Surrogate-model predictions

According to ML-estimated HSE06, a complex of the Ca_W substitutional defect and the W vacancy at nearest-neighbour separation in 2H-WSe2 has a pair binding energy at total charge -2 of 1.77 eV.
At the estimated HSE06 level, the Na-on-Sr substitution and a single Li interstitial on neighbouring sites in tetragonal SrTiO3 shows a E_B (neutral) of 3.21 eV.
At the surrogate HSE06 level, a complex of As replacing a C atom and interstitial H in 4H-SiC in P63mc shows a Fermi-level-dependent binding energy at the valence band's top of -0.35 eV.
According to surrogate HSE06, a vacant Zr site paired with a F_i interstitial in HfZrO4 in Pc (an ordered alloy) has a E_B (neutral) of 1.88 eV.
At the ML-estimated HSE06 level, the K_Hf-Na_i complex in baddeleyite-type HfO2 shows a binding energy associated with K_Hf(-3) + Na_i(+1) → K_Hf–Na_i(-2) of 1.05 eV.
According to ML-HSE06, Ca at a site normally held by Ga as a nearest neighbour of the V_Ga defect in β-Ga2O3 in C2/m has a binding energy (positive if they attract) (Ca_Ga(-1) + v_Ga(-3) → Ca_Ga–v_Ga(-4)) of -0.66 eV.
At the estimated HSE06 level, the C_O-Te_O pair in wurtzite ZnO in P63mc shows a binding energy of the neutral pair of 0.75 eV.
According to surrogate HSE06, Hf on Al's site next to Sn on Al's site in wurtzite AlN has a binding energy with the Fermi level at the conduction band's bottom of 1.27 eV.
According to surrogate HSE06, one H atom in an interstitial position next to an extra Si atom between lattice sites in zinc-blende SiGe (an ordered alloy) has a binding energy with pair and constituents neutral of 2 eV.
At the ML-HSE06 level, a Ca atom occupying an In site beside Al at an In site in bixbyite In2O3 in Ia-3 shows a pair binding energy (Al_In(+1) + Ca_In(0) → Al_In–Ca_In(+1)) of 0.53 eV.
At the estimated HSE06 level, a complex of a Be_Al substitution and C substituting for Al in theta-Al2O3 shows a binding energy with pair and constituents neutral of 4.36 eV.
According to ML-estimated HSE06, tellurium substituting for silicon next to an extra, interstitial sodium atom in diamond cubic Si in Fd-3m has a pair binding energy for a Fermi level at the conduction band's bottom of 0.41 eV.
According to ML-estimated HSE06, the Re_Si substitutional defect as a nearest neighbour of the O vacancy in α-quartz SiO2 has a binding energy (positive if they attract) (Re_Si(+1) + v_O(+2) → Re_Si–v_O(+3)) of -0.61 eV.
At the ML-HSE06 level, Be on Ga's site next to interstitial O in wurtzite GaN shows a stabilization energy of the pair in Be_Ga(0) + O_i(0) → Be_Ga–O_i(0) of 1.43 eV.
According to surrogate HSE06, interstitial Cr beside Cl substituting for O in orthorhombic Si2N2O has a binding energy of the pair in charge state +3 of -1.47 eV.
At the ML-estimated HSE06 level, In substituting for Ga and La at a site normally held by Ga on neighbouring sites in zinc-blende GaAs in F-43m shows a Fermi-level-dependent binding energy at the conduction band's bottom of -0.03 eV.
At the estimated HSE06 level, Sn at a Ga site beside Fe in place of one Zn atom in InGaZnO4 in P2/m (an ordered alloy) shows a complex binding energy with E_F at the valence band's top of -0.36 eV.
At the ML-predicted HSE06 level, the 1NN complex of one Se atom in place of a host N atom with a single O interstitial in cubic BN shows an energy gain upon Se_N(+1) + O_i(0) → Se_N–O_i(+1) of -0.01 eV.
At the ML-HSE06 level, the Ag_Ge-O_Ge pair in rutile GeO2 shows a binding energy (positive if they attract) (Fermi level at the conduction band's bottom) of 0.23 eV.
At the estimated HSE06 level, the C_La-Si_La pair in hexagonal La2O3 in P-3m1 shows a binding energy associated with C_La(+1) + Si_La(+1) → C_La–Si_La(+2) of 0.74 eV.
According to ML-HSE06, the first-neighbour pair formed by Te at a site normally held by P and a single W atom replacing Ga in zinc-blende GaP has a binding energy (positive if they attract) (Te_P(+1) + W_Ga(+1) → Te_P–W_Ga(+2)) of -0.12 eV.
According to ML-predicted HSE06, a nearest-neighbor pair of an yttrium atom occupying a titanium site and arsenic substituting for titanium in anatase TiO2 in I41/amd has a binding energy (positive if they attract) (As_Ti(+1) + Y_Ti(0) → As_Ti–Y_Ti(+1)) of 0.25 eV.
According to surrogate HSE06, tellurium substituting for oxygen paired with a missing silicon atom in HfSiO4 in I41/amd has a defect-pair binding energy for Te_O(+3) + v_Si(0) → Te_O–v_Si(+3) of 8.21 eV.
At the estimated HSE06 level, the 1NN complex of F substituting for O with K at an interstitial site in monoclinic ZrO2 in P21/c shows a binding energy (positive if they attract) (F_O(0) + K_i(0) → F_O–K_i(0)) of 0.43 eV.
At the ML-predicted HSE06 level, the 1NN complex of Be occupying one Mo site with a single Mo vacancy in bulk 2H-MoS2 shows a pair binding energy for a Fermi level at mid-gap of 1.12 eV.
According to ML-predicted HSE06, As on Sc's site next to N on O's site in C-type Sc2O3 has a binding energy, neutral complex from neutral partners of 1.85 eV.
According to ML-estimated HSE06, Ge on Be's site next to Se on O's site in bromellite (BeO) has a binding energy (positive if they attract) (Fermi level at mid-gap) of 0.66 eV.
According to estimated HSE06, the first-neighbour pair formed by the Co interstitial and the Sn monovacancy in rutile SnO2 in P42/mnm has a binding energy of the neutral pair of 5.2 eV.
According to ML-estimated HSE06, O replacing a C atom paired with a K interstitial in diamond has a binding energy (positive if they attract) (O_C(+1) + K_i(+1) → O_C–K_i(+2)) of 0.15 eV.
According to estimated HSE06, one Fe atom in an interstitial position next to one Sb atom in place of a host Zr atom in ZrSiO4 in I41/amd has a binding energy (positive if they attract) (Sb_Zr(-1) + Fe_i(-1) → Sb_Zr–Fe_i(-2)) of 0.51 eV.